Estimated by a model fitted to DFT

Diffusing I interstitials in charge state -1 in SnO (tetragonal) was studied in ML-estimated r2SCAN, where its long-range migration barrier equals 0.43 eV. Within ML-predicted r2SCAN, the +4 state of mobile interstitial Mo in ZrO2 in P42/nmc (tetragonal) is found to have a hopping barrier for long-range diffusion of 2.19 eV.